Estimates for ideal, clean interfaces

Formula & Method & Remark & Result \\
\hline
P-421m BaTe3(100) on P-3c1 Mg4Nb2O9(0001) & ML-r2SCAN+rVV10 & - & separation work 0.35 J/m2 \\
F-43m AlSb(110) on Fm-3m PbSe(111) & ML-r2SCAN+rVV10 & - & separation work 0.36 J/m2 \\
ZrSi2(021)/LaScO3(001) & ML-r2SCAN+rVV10 & this method failed a lab check: work of separation & separation work 1.35 J/m2 \\
MgGeN2(010)/K3As(0001) & ML-r2SCAN+rVV10 & - & separation work 0.59 J/m2 \\
ZrNi3(10-10)/ZnGeAs2(110) & ML-r2SCAN+rVV10 & this method failed a lab check: work of separation & separation work 2.74 J/m2 \\
AlAs(100)/ZnAl2Se4(100) & ML-r2SCAN+rVV10 & - & separation work 1.16 J/m2 \\
Pmn21 Te2SO7(010) on P4mm PbTiO3(100) & ML-r2SCAN+rVV10 & - & separation work 0.23 J/m2 \\
VRh3(100)/Dy(0001) & ML-r2SCAN+rVV10 & - & separation work 4.27 J/m2 \\
Rh(100)/BaHI(001) & ML-r2SCAN+rVV10 & this method failed a lab check: work of separation & separation work 0.97 J/m2 \\
Bi4Se3(0001)/NiB(111) & ML-r2SCAN+rVV10 & - & separation work 0.84 J/m2 \\
AuSn4(001)/In(101) & ML-r2SCAN+rVV10 & - & separation work 0.97 J/m2 \\
Ca(111) on a Ta-terminated aluminium diboride-type TaB2(0001) substrate & ML-r2SCAN+rVV10 & this method has passed no lab check, and failed one on pairs that react & ideal work of separation (W_sep) 2.14 J/m2 \\
Fm-3m Pd(111) on Fd-3m LaNi2(111) & ML-r2SCAN+rVV10 & - & separation work 3.67 J/m2 \\
Fd-3m LaNi2(111) on P21/c Co2Al9(001) & ML-r2SCAN+rVV10 & - & separation work 2.55 J/m2 \\
RhTe(10-10)/CaZrO3(100) & ML-r2SCAN+rVV10 & this method failed a lab check: work of separation & separation work 0.61 J/m2 \\
NbAs2(001)/ScB2(10-11) & ML-r2SCAN+rVV10 & - & separation work 3.05 J/m2 \\
Pm-3m ZrRu(110) on Pnma TiSi(110) & ML-r2SCAN+rVV10 & - & separation work 3.27 J/m2 \\
Imm2 Cu2GeTe3(010) on Pm-3m ScAl3(100) & ML-r2SCAN+rVV10 & - & separation work 1.27 J/m2 \\
LaPd3(110)/PdCoO2(01-12) & ML-r2SCAN+rVV10 & - & separation work 2.65 J/m2 \\
SrMg(111)/RhTe(10-10) & ML-r2SCAN+rVV10 & - & separation work 2.05 J/m2 \\
CrSi2(10-10)/Te(10-10) & ML-r2SCAN+rVV10 & - & separation work 1.8 J/m2 \\
Rh(001) on MoN(10−10) (δ-MoN structure) & ML-r2SCAN+rVV10 & this method has passed no lab check, and failed one on pairs that react & ideal work of separation (W_sep) 3.79 J/m2 \\
Mg(0001) on a BN(110) (zinc blende type) substrate & ML-r2SCAN+rVV10 & this method failed its lab check & ideal work of separation (W_sep) 0.84 J/m2 \\
Im-3m Fe(110) on Immm Sr2PdO3(001) & ML-r2SCAN+rVV10 & this method failed a lab check: work of separation & separation work 0.78 J/m2 \\